Properties predicted by machine learning for possibly hypothetical materials (not first-principles results):

ML-DFT-r2SCAN gives the (211) surface of LuLi in Pm-3m a WF of 3.11 eV.